Surrogate-model predictions

ML-predicted HSE06 predicts that the 1NN complex of a single Be atom replacing Si with Al occupying one Si site in 3C-SiC (remark: shallow levels aren't counted) has a location of ε(0/-1) above the valence band edge of 0.34 eV.
ML-HSE06 predicts that the Cu_i-Na_i complex in ferroelectric orthorhombic HfO2 has a complex binding energy for total charge +3 of -0.22 eV.
surrogate HSE06 predicts that a single Hf atom replacing Zr adjacent to Mn occupying one Zr site in m-ZrO2 has a stabilization energy of the pair in Hf_Zr(0) + Mn_Zr(-1) → Hf_Zr–Mn_Zr(-1) of 0.01 eV.